γ-Sr2GeSe4 (010)/rhombohedral RbYS2 (10-14) interface by ML-r²SCAN+rVV10 with HSE06 band edges -> valence-band edge of the film above that of the substrate 0.33 eV
magnesium sulfide/GaAs1−xSbx (x = 0.5) heterostructure, coherently strained to (110)-oriented Ge by ML-HSE06 + spin-orbit coupling (remark: this method failed a lab check) -> conduction-band edge of the second layer above that of the first layer -0.49 eV